Source of all values: a machine-learned model estimating the named method's output, not calculations or measurements. Some random noise has been added.

For S_O-Mg_Sn in α-tin(II) oxide, the complex binding energy (neutral defects, > 0 is attractive) expected from ML-HSE06 is -0.1 eV.
The relaxed work of separation (impurity left on the energetically preferred surface) that ML-r2SCAN+rVV10 assigns to the Pd (111)/Ta₂C (011̄2) (anti-CdI2 structure) boundary decorated with 9.9 atoms/nm² of C (remark: this method has passed no lab check, and failed one on pairs that react) is 3.1 J m⁻².
The entry for the dopant-decorated vacancy BiV in diamond cubic Si (#227) with an extra Cu atom between lattice sites attached records the ML-HSE06 sequential binding energy (energy with which the preformed neutral cluster holds one further neutral interstitial) as 2.8 eV.
With the ML-HSE06 functional, the pair binding energy for neutral defects (positive if bound) for fluorine in an interstitial position neighboring a substitutional ruthenium dopant in Si works out to 0.8 eV.
If ML-r2SCAN is used for Rh (001) on MgGa₂O₄ (001) (spinel structure) with B at a coverage of 0.40 ML trapped beneath the film (remark: not checked against measurements), the resulting relaxed work of separation (cost per unit area of detaching the film, with the impurity on the more favourable face) is 1.2 J m⁻².
For a single Zn interstitial in the interfacial region of amorphous Ga₂O₃/Si₃Ge (001) (remark: an idealized interface; a learned potential made the glass), the ML-r2SCAN bulk-to-interface transfer energy (dopant energy at the best interface site minus that in the semiconductor) is -2.46 eV.
For one Se atom in place of a host Si atom where Pd meets Si (111) (remark: an idealized interface), we find the ML-r2SCAN segregation energy per dopant atom to be -1.9 eV.
We consider a single CV defect in diamond cubic Si (Fd-3m) with an extra Ta atom between lattice sites attached (remark: all defects neutral), for which the ML-HSE06 interstitial-to-cluster binding energy is 4.4 eV.
ML-HSE06 | Fe on Ge's site next to W on Ge's site in zinc-blende SiGe (F-43m, an ordered alloy) | binding energy E_b for neutral defects (positive means attraction) | 0.2 eV
The ML-r2SCAN+rVV10 data give the interfacial work of separation for the NiAl (110)/Ta₂C (011̄1) (anti-CdI2 structure) junction incorporating a sheet density of 2.9e14 O atoms per cm² (remark: this method has passed no lab check, and failed one on pairs that react) as 1.99 J m⁻².
